crystal & space group & theory & imaginary permittivity ε″ at 633 nm \\
\hline
AgBaGe₄Te₂ & No. 121 & ML-r2SCAN+rVV10 & 15.9 \\
Ba₆La₁₀Pd₁₃Zn₁₀ & No. 38 & ML-r²SCAN & 13.4 \\
Sb₂SiSr₉ & No. 12 & ML-r²SCAN & 8.5 \\
Ca3Mg4Ir2PdAu2 & Pmmm & ML-r²SCAN & 16.4 \\